crystal & space group & case & method & remark & result \\
\hline
MgZnGe$_2$As$_4$ & I$\bar{4}$, #82 & at 300 kelvin & ML-DFT (r2SCAN) & - & frequency below which heat is carried (90%) 99 cm-1 \\
Tl(0001) deposited on In$_2$O$_3$(01$\bar{1}$2) (corundum structure) & - & - & ML-r2SCAN+rVV10 & this method failed a lab check & work of adhesion (at most twice the metal's surface energy) 0.94 J/m² \\
YRuAl & Pnma, #62 & - & ML-optB86b-vdW & - & density 6.41 g/cm³ \\
Na$_4$Al$_3$Ge$_3$O$_{12}$(NO$_2$) & P$\bar{4}$, #81 & - & ML-r2SCAN and HSE06 & - & ionic permittivity 3.06 \\
MgHgS$_2$ & Cm, #8 & - & ML-DFT (r2SCAN) & - & strongest infrared line's intensity 303 km/mol \\
lanthanum oxyorthosilicate & Cmc2$_1$, #36 & - & ML-r2SCAN shifted to the HSE06 gap & - & refractive index at long wavelengths 1.85 \\
Ni$_6$Zn$_2$Mg & P$\bar{6}$2m, #189 & - & ML-DFT (r2SCAN) & - & density 7.96 g/cm³ \\
Cs$_2$Mg$_3$Ga$_2$F$_{14}$ & C2/c, #15 & - & ML-r2SCAN shifted to the HSE06 gap & - & predicted onset above band gap 0.179 eV \\
Sc$_2$CrSbO$_7$ & Imma, #74 & - & ML-r2SCAN+U & - & mean field temperature 22.1 K \\
AsPF$_8$ & P2$_1$, #4 & - & ML-r2SCAN+SOC & - & r2SCAN gap with the coupling 6.19 eV \\
Tl$_2$RbAsCl$_6$ & Fm$\bar{3}$m, #225 & - & ML-r2SCAN+rVV10 shifted to the HSE06 gap & - & refractive index at 589 nm 2.07 \\
Ge$_2$H$_6$CaO$_6$ & R$\bar{3}$m, #166 & - & ML-r2SCAN+rVV10 shifted to the HSE06 gap & - & onset of direct absorption at 10 per μm 6.04 eV \\
CeSc$_6$Mn$_3$Fe$_2$Si$_8$ & I4/mmm, #139 & - & ML-DFT (r2SCAN) & - & Young's modulus 177 GPa \\
LiSrLaS$_3$ & Pnma, #62 & - & ML-r2SCAN shifted to the HSE06 gap & - & onset of direct absorption at 10 per μm 3.90 eV \\
Bi$_2$PtAu$_2$NF$_3$ & C2/c, #15 & - & ML-r2SCAN+rVV10 & - & Poisson ratio 0.374 \\
CdIn$_2$Ag$_2$GeTe$_2$S$_4$ & Fmm2, #42 & - & ML-DFT (r2SCAN) & - & Debye temperature of the mean phonon frequency 276 K \\
PbVO(P$_2$O$_7$) & P2$_1$2$_1$2$_1$, #19 & - & ML-r2SCAN+U and HSE06 & - & birefringence 0.070 \\
ThO$_5$ & P2$_1$/m, #11 & at 300 kelvin & ML-DFT (r2SCAN) & - & isochoric heat capacity 2.34 MJ/(m³ K) \\
SrNa$_2$Br$_4$ & I$\bar{4}$2d, #122 & - & ML-r2SCAN+SOC & - & r2SCAN gap with the coupling 4.86 eV \\
Lu$_3$In$_2$O$_{10}$ & Cmcm, #63 & - & ML-DFT (r2SCAN) & - & colour CIELAB (L*) 37.1 \\
SnONH & R3m, #160 & - & ML-r2SCAN+rVV10 & - & cohesive energy 4.16 eV/atom \\
CsAsO$_3$ & P2$_1$/c, #14 & (0 1 0) surface & ML-DFT (r2SCAN) & - & predicted gap at face 4.09 eV \\
MgSc2Te4 & Fd-3m & - & ML-r2SCAN+rVV10 & - & distance to the next conduction band 0.08 eV \\
Zr$_5$Bi$_3$ & P6$_3$/mcm, #193 & - & ML-r2SCAN+rVV10 & - & hydrostatic bulk modulus 107 GPa \\
CdInAlGeN$_4$ & Pc, #7 & - & ML-r2SCAN+rVV10 & - & Young's modulus 209 GPa \\
IrV$_3$W$_4$ & P4/mmm, #123 & - & ML-DFT (r2SCAN) & - & interband ε2 (2 eV) 27.4 \\
La$_3$Sn$_{11}$ & Immm, #71 & - & ML-DFT (r2SCAN) & - & plasmonic quality −ε1/ε2 at 633 nm 0.42 \\
Nb2Mn3Si & P63/mmc & - & ML-DFT (r2SCAN) & - & interband ε2 (0.5 eV) 83 \\
CaCoGa & Pnma, #62 & - & ML-DFT (r2SCAN) & - & daylight through a 10 nm film 26.6 % \\
Na$_2$YAcF$_8$ & I$\bar{4}$m2, #119 & - & ML-r2SCAN shifted to the HSE06 gap & - & onset of direct absorption at 1 per μm 9.27 eV \\
La4Pd2ThTe8 & C2 & - & ML-r2SCAN+rVV10 & - & predicted least direct gap with spin-orbit coupling 0.80 eV \\
NiCo$_2$SnO$_6$ & P6$_2$22, #180 & - & ML-r2SCAN+U & - & formation energy with spin-orbit coupling -1.38 eV/atom \\